Estimated by a model fitted to DFT

With surrogate r2SCAN+rVV10, we obtain for a TiSb2(101) [I4/mcm]/CdCl2(0001) [R-3m] stack (remark: this method failed a lab check: work of separation) a work of interfacial separation of 0.27 J/m^2.
Calculations on P6/mmm YSi2(10-11) on Fm-3m SrF2(111) with surrogate r2SCAN+rVV10 (remark: this method failed a lab check: work of separation) yield a work of interfacial separation of 0.51 J/m^2.
With surrogate r2SCAN+rVV10, we obtain for Ti(0001) on NbC(110) (rock salt structure) (remark: this method has passed no lab check, and failed one on pairs that react) a work of separation (WoS) of 5.48 J/m^2.
With surrogate r2SCAN+rVV10, we obtain for a ZrB2(0001) [P6/mmm]/Co(111) [Fm-3m] stack a work of interfacial separation of 5.03 J/m^2.